Estimates for ideal, clean interfaces

| Compound | Method | Remark | Work per unit area to separate the interface into two free surfaces [J/m2] |
|---|---|---|---|
| P6₃/mmc Ta₃AlC₂(0001) deposited on C2/m BaBiO₃(001) | estimated r2SCAN+rVV10 | this method failed a lab check: work of separation | 2.37 |
| Fm3̄m Ag(110) deposited on Fm3̄m Co(110) | estimated r2SCAN+rVV10 | - | 2.36 |
| F4̄3m BeTe(110) deposited on Pnnm InS(100) | estimated r2SCAN+rVV10 | - | 0.27 |
| Pm3̄n Nb₃Ge(100) deposited on Fm3̄m Co(100) | estimated r2SCAN+rVV10 | - | 4.27 |
| P6₃mc MgTe(101̄0) deposited on C2/c SrAl₄O₇(110) | estimated r2SCAN+rVV10 | - | 1.36 |
| Pm-3m VRh3(100) on P-4m2 Si3Ge(110) [diamond structure (100)] | estimated r2SCAN+rVV10 | this method failed a lab check: work of separation | 4.6 |
| Pm-3m HfRu(110) on P-3m1 MgAl2C2(0001) | estimated r2SCAN+rVV10 | this method failed a lab check: work of separation | 2.48 |
| Fm3̄m TiN(100) deposited on P6/mmm TaB₂(101̄2) | estimated r2SCAN+rVV10 | - | 3.37 |